Estimates for ideal, clean interfaces

Calculations on I4/mcm Mo5Ge3(101) on R3c BiAlO3(11-20) with surrogate r²SCAN+rVV10 (remark: this method failed a lab check: work of separation) yield a work per unit area to separate the interface into two free surfaces of 2.6 J m-2.

With surrogate r²SCAN+rVV10, we obtain for Pnma TiSi(001) on P-4m2 CdZnTe2(100) [zincblende (110)] (remark: this method failed a lab check: work of separation) a work per unit area to separate the interface into two free surfaces of 1.31 J m-2.

Calculations on P4/nmm BaZrN2(001) on F-43m AlSb(110) with surrogate r²SCAN+rVV10 yield a work per unit area to separate the interface into two free surfaces of 0.59 J m-2.

Calculations on copper aluminum disulfide (101) with a Sc₅Si₃(10-10) overlayer with surrogate r²SCAN+rVV10 (remark: this method failed a lab check: work of separation) yield a work per unit area to separate the interface into two free surfaces of 2.05 J m-2.

Calculations on Fm-3m HfB12(110) on R3c Ag3AsSe3(11-20) with surrogate r²SCAN+rVV10 (remark: this method failed a lab check: work of separation) yield a work per unit area to separate the interface into two free surfaces of 2 J m-2.

With surrogate r²SCAN+rVV10, we obtain for La(001) on TiSi-ended Ti5Si3(0001) (Mn5Si3 structure) (remark: this method has passed no lab check, and failed one on pairs that react) a reversible work per unit area to separate the interface into two free surfaces of 2.57 J m-2.

Calculations on yttrium(0001) on a N-terminated ditantalum nitride (0001) (ε-Fe2N structure) substrate with surrogate r²SCAN+rVV10 (remark: this method has passed no lab check, and failed one on pairs that react) yield a reversible work per unit area to separate the interface into two free surfaces of 3.88 J m-2.

Calculations on niobium-germanium(111) with a Cu₂SnTe₃(101) overlayer with surrogate r²SCAN+rVV10 yield a work per unit area to separate the interface into two free surfaces of 2.85 J m-2.

Calculations on palladium ditelluride (0001) with a pentamolybdenum trisilicide (100) overlayer with surrogate r²SCAN+rVV10 yield a work per unit area to separate the interface into two free surfaces of 2.44 J m-2.

With surrogate r²SCAN+rVV10, we obtain for hexagonal yttrium disilicide (10-11) with an YGe(001) overlayer a work per unit area to separate the interface into two free surfaces of 2.22 J m-2.

With surrogate r²SCAN+rVV10, we obtain for strontium molybdate (001) with a NaInS₂(10-14) overlayer a work per unit area to separate the interface into two free surfaces of 0.67 J m-2.

With surrogate r²SCAN+rVV10, we obtain for YGa₂(10-11) with a niobium diboride (10-11) overlayer a work per unit area to separate the interface into two free surfaces of 2.16 J m-2.